| Crystal | Functional | Remark | Barrier height ΦBn [eV] |
|---|---|---|---|
| Pt(111)/h-BN monolayer contact | ML-r2SCAN+rVV10 with HSE06 band edges | this method failed a lab check | 3.94 |
| monolayer ZrS2 on Au(111) | ML-r2SCAN+rVV10 with HSE06 band edges | this method failed a lab check | 0.33 |
| Cd(101̄0)/BiOBr monolayer contact | ML-r2SCAN+rVV10 with HSE06 band edges | this method failed a lab check | -0.39 |
| Ag(110)/WSi₂N₄ monolayer contact | ML-r2SCAN+rVV10 with HSE06 band edges | this method failed a lab check | 0.50 |
| Au(100)/ZrS₃ monolayer contact | ML-r2SCAN+rVV10 with HSE06 band edges | this method failed a lab check | 0.17 |
| Co(101̄0)/Sb₂Te₃ monolayer contact | ML-r2SCAN+rVV10 with HSE06 band edges | this method failed a lab check | -0.26 |
| Ti₂CCl₂/PbI₂ monolayer contact | ML-r2SCAN+rVV10 with HSE06 band edges | this method failed a lab check | 0.56 |
| Pt(111)/PtTe₂ monolayer contact | ML-r2SCAN+rVV10 with HSE06 band edges | this method failed a lab check | 1.02 |
| TiN(100)/PtSe₂ monolayer contact | ML-r2SCAN+rVV10 with HSE06 band edges | this method failed a lab check | 0.49 |
| 1T-TaS₂/TiS₃ monolayer contact | ML-r2SCAN+rVV10 with HSE06 band edges | this method failed a lab check | 0.59 |
| In(001)/PbI₂ monolayer contact | ML-r2SCAN+rVV10 with HSE06 band edges | this method failed a lab check | -0.20 |
| Ag(110)/PtSe₂ monolayer contact | ML-r2SCAN+rVV10 with HSE06 band edges | this method failed a lab check | 0.70 |
| monolayer Sb2Te3 on TaN(100) | ML-r2SCAN+rVV10 with HSE06 band edges | this method failed a lab check | -0.36 |
| As(011̄2)/GaTe monolayer contact | ML-r2SCAN+rVV10 with HSE06 band edges | this method failed a lab check | 0.82 |
| Sn(100)/ZrNCl monolayer contact | ML-r2SCAN+rVV10 with HSE06 band edges | this method failed a lab check | 0.19 |
| Ag(111)/GeSe monolayer contact | ML-r2SCAN+rVV10 with HSE06 band edges | this method failed a lab check | 0.84 |